Learned estimates of DFT results (not calculations)

When Pm-3m KTaO3(100) deposited on Fm-3m NaBr(100) is calculated with ML-r²SCAN+rVV10 (remark: this method failed a lab check), the work of separation is 0.38 J/m^2.
When P21/m MoTe2(001) on P42/mnm SnO2(100) is calculated with ML-r²SCAN+rVV10 (remark: this method failed a lab check), the work of separation is 0.36 J/m^2.
We ran ML-r²SCAN+rVV10 on Fd-3m MgSc2S4(100) on I41/amd CaCrO4(100) (remark: this method failed a lab check) and found that its work of separation is 0.87 J/m^2.
We ran ML-r²SCAN+rVV10 on Pmn2_1 Cu2ZnSiS4(010) deposited on F-43m ZnTe(100) (remark: this method failed a lab check) and found that its work of separation is 0.42 J/m^2.
We ran ML-r²SCAN+rVV10 on P6_3/mmc InSe(0001) deposited on Pm-3m ScRh3(111) (remark: this method failed a lab check) and found that its work of separation is 1.35 J/m^2.
We ran ML-r²SCAN+rVV10 on I4/mcm Co2B(101) deposited on I4/mmm Ba3In2O6(001) (remark: this method failed a lab check) and found that its work of separation is 1.54 J/m^2.
When Fm-3m Na2Se(111) deposited on Fd-3m La2Zr2O7(110) is calculated with ML-r²SCAN+rVV10 (remark: this method failed a lab check), the work of separation is 0.58 J/m^2.
When P6/mmm TaB2(0001) deposited on Cmc2_1 Ag2GeS3(100) is calculated with ML-r²SCAN+rVV10 (remark: this method failed a lab check), the work of separation is 2.96 J/m^2.